Surrogate-model predictions for possibly hypothetical materials (not simulated directly):

Q: What does ML-DFT (r2SCAN) give for a-Hf0.5Ge0.39Ba0.11O1.89 (remark: a learned potential made the glass)?
A: The ε(0) is 13.

Task: estimate the ML-DFT (r2SCAN) result for a-Nb0.72Te0.28O2.36 (remark: a learned potential made the glass).
Answer: ε(0) 26

Q: What does ML-DFT (r2SCAN) give for a-Hf0.44Ta0.32Zr0.24O2.16 (remark: a learned potential made the glass)?
A: The ε(0) is 20.

Task: estimate the ML-DFT (r2SCAN) result for a-Ti0.58Nb0.32Sc0.07Zr0.03O2.125 (remark: a learned potential made the glass).
Answer: ε(0) 28